Estimates, from a fitted model

We note that CoBr3 (P63/m) has an ML-estimated band-gap energy of 1.32 eV.

We note that SbSI0.52Br0.48 has an ML-estimated band-gap energy of 2.05 eV.